| Formula | Symmetry | System | Functional | Remark | Result |
|---|---|---|---|---|---|
| C4H10CuN12 | P21/c | vacancy on the N sublattice | ML-r2SCAN+rVV10 with HSE06 band edges | further charges may be stable | transition level above valence band (0/-1) 3.18 eV |
| I4/mmm Pt2Si(100) on Fm-3m RbH(110), fit 3 | - | - | ML-r2SCAN+rVV10 | this method failed a lab check | work of separation 1.37 J/m² |
| Ru2Er2O7 | Fd-3m | V_{Er} migration, ion charge: 3, path: the easiest | ML-r2SCAN on a learned potential's paths | - | migration barrier 2.44 eV |
| amorphous Sc91Y9 oxide | - | - | an ML model of a learned potential | - | density 3.97 g/cm³ |
| Ca3Fe2Ti4O14 | C2 | - | ML-r2SCAN+U | without LO-TO splitting | highest zone-center phonon frequency 777 cm⁻¹ |
| Ga4Nb9Sr2Ge4 | Cmcm | - | ML-r2SCAN, quasi-harmonic to first order | - | mean linear thermal expansion at 300 K by r2SCAN 8.7 10⁻⁶/K |
| SiO2(001) (P41212)/CaCl2(010) (Pnnm) interface | - | - | ML-r2SCAN+rVV10 with HSE06 band edges | - | valence offset (film less substrate) -1.38 eV |
| Y5MgGe5N2 | Pmmn | - | ML-DFT (r2SCAN) | - | predicted band gap 0.00 eV |
| Ca2MgTaCo3C3 | Pm | (001) surface | ML-DFT (r2SCAN) | - | work function 2.52 eV |
| Cu2AgCsBr4 | I222 | - | ML-r2SCAN+rVV10 | - | mean electron effective mass 0.55 electron masses |
| BaTiO3/YScO3 heterostructure, pseudomorphic on SrTiO3(001) | - | - | an ML model of a dielectric-dependent hybrid + spin-orbit coupling | this method failed a lab check | hole barrier from the first layer into the second 0.33 eV |
| P-4m2 Si3Ge(110) [diamond structure (100)] on Pm-3m LaAlO3(110) | - | - | ML-r2SCAN+rVV10 with HSE06 band edges | - | valence offset (film less substrate) 4.07 eV |
| Cu(001) on NiGe(210) (MnP structure) | - | - | ML-r2SCAN+rVV10 | this method failed a lab check | work of separation 2.64 J/m² |
| amorphous Si68Al32 oxynitride with 71% N | - | - | ML-r2SCAN+rVV10 | a learned potential made the glass | formation energy -1.65 eV/atom |
| film of Y3Ge4(001) (Cmcm) on Ni5Ge3(001) (C2) | - | - | ML-r2SCAN+rVV10 | this method failed a lab check | work of separation 2.91 J/m² |
| Zn8Ga3PdW3 | Fddd | - | ML-DFT (r2SCAN) | - | shear modulus 68 GPa |
| Pd4Ti3As4 | Immm | - | ML-DFT (r2SCAN) | - | formation energy -0.64 eV per atom |
| LaRhO3(001) (Pnma)/YF3(010) (Pnma) interface | - | - | ML-r2SCAN+rVV10 with HSE06 band edges | - | valence offset (film less substrate) 4.47 eV |
| AlMnSc | Imma | - | ML-DFT (r2SCAN) | - | bulk modulus 79 GPa |
| LaOF | P4/nmm | N on F's site | ML-hybrid DFT (HSE06) | further charges may be stable | transition level above valence band (+1/0) 1.76 eV |
| HfLa6O11 | Cmc21 | - | ML-PBE0 | - | static dielectric constant 19.2 |
| LaIr2 on AlGaAs2(001) | - | - | ML-r2SCAN with HSE06 band edges | this method failed a lab check | electron barrier 0.67 eV |
| SrS | P42/m | V_{Sr} migration, ion charge: 2, path: the easiest | ML-r2SCAN on a learned potential's paths | - | migration barrier 1.17 eV |
| Ca3ZnO4 | P2/m | - | ML-DFT (r2SCAN) | - | mean linear thermal expansion at 300 K 14.7 ppm/K |